Estimated by a model fitted to DFT

compound & symmetry & case & functional & binding energy (EF at midgap, positive = bound) [eV] \\
\hline
orthorhombic hafnium(IV) oxide (HfO2) & Pca21 & H(i)-Te(O) pair & ML-DFT-HSE06 & 0.36 \\